Ge4Ru2S9O3 [Pbcn, no. 60] by ML-r2SCAN → ion-clamped dielectric constant 6.24
Ag3NbO4 [P2/c, no. 13] by ML-r2SCAN → total (electronic + ionic) dielectric constant 18.6
Cd3ZnTe4 [P4/mmm] by ML-r²SCAN+rVV10 (remark: without LO-TO splitting) → ω_max(Γ) 156 cm⁻¹
amorphous Ga67Se33 by ML-r²SCAN+D3 (remark: a learned potential made the glass) → formation energy per atom -0.41 eV per atom
Ge2TeS [Pmc21, no. 26] by ML-HSE06 → ion-clamped dielectric constant 22.2
La5Si3 on top of 6H-SiC(0001) by ML-r2SCAN → areal energy density of the interface 1.51 J/m²
Mg10Zn2Ga [Cmmm] by ML-r2SCAN → ωp 6.35 eV
AgZn4Al5 [C2/m] by ML-r2SCAN → ωp 8.66 eV
Zr3NbAl2C2 [P3m1, no. 156] by ML-r2SCAN → compression modulus 144 GPa
SrYAs4Pd5 [I4/m, no. 87] by ML-r2SCAN → G-modulus 26.9 GPa
hexagonal TlInS2(0001)/tetragonal SnO2(110) heterointerface, lattice match 2 by ML-r²SCAN+rVV10 with HSE06 band edges → valence band offset ΔEv (positive if lower in the substrate) 3.33 eV
PtSi3As2 [P1], N on As's site by ML-r²SCAN with HSE06 band edges (remark: further charges may be stable) → acceptor ionization energy (0/−1) 0.74 eV